compound	theory	interface dipole potential step ΔV [eV]
film of orthorhombic Ca2Sn(001) on tetragonal SnO2(100)	ML-r2SCAN+rVV10	-2.85
Fm-3m Al(111) on P-3m1 Nd2O2Se(0001), fit 2	ML-r2SCAN+rVV10	1.49
film of monoclinic ScNbO4(110) on orthorhombic LaYO3(100), coincidence cell 2	ML-r2SCAN+rVV10	0.91
film of hexagonal WSe2(0001) on rhombohedral Ba2NF(10-14)	ML-r2SCAN+rVV10	1.84